Estimates for ideal, clean interfaces

ML-r2SCAN+rVV10 gives a film of cubic BaNbO3 (100) on cubic RuAl (100) a work of separation of 4.65 J m⁻².
ML-r2SCAN+rVV10 predicts that a film of cubic MgAu (111) on bct In (001) has a work of separation of 1.59 J m⁻².